monoclinic MgSb2Ge3Te2 (#5), neutral V_Te, Te-rich; ML-DFT (r2SCAN); ΔEf: 2.14 eV
P6/mmm SrPd5(0001) on P63/mmc MoSe2(0001), fit 2; ML-r²SCAN+rVV10 (remark: this method failed a lab check); ideal work of separation (W_sep): 1.30 J/m²